O-terminated diamond(111) covered by Ni4B3 was studied in ML-r²SCAN with HSE06 band edges (remark: this method failed a lab check), where its n-SBH equals 3.09 eV.
c-BN(001) covered by TaPt3 was studied in ML-r²SCAN with HSE06 band edges (remark: this method failed a lab check), where its n-SBH equals 3.37 eV.
4H-SiC(0001) covered by ScPt was studied in ML-r²SCAN with HSE06 band edges (remark: this method failed a lab check), where its n-SBH equals 1.40 eV.
Within ML-r²SCAN with HSE06 band edges, c-BN(001) covered by Nb4N5 (remark: this method failed a lab check) is found to have an n-SBH of 3.25 eV.
c-BN(001) covered by CaGe was studied in ML-r²SCAN with HSE06 band edges (remark: this method failed a lab check), where its n-SBH equals 2.91 eV.
Within ML-r²SCAN with HSE06 band edges, YGa on O-terminated diamond(110) (remark: this method failed a lab check) is found to have an n-SBH of 3.33 eV.
AlN(10-10) covered by Ni3Sb was studied in ML-r²SCAN with HSE06 band edges (remark: this method failed a lab check), where its n-SBH equals 2.98 eV.
Within ML-r²SCAN with HSE06 band edges, InAlAs2(001) covered by Ni5Ga3 (remark: this method failed a lab check) is found to have an n-SBH of 0.61 eV.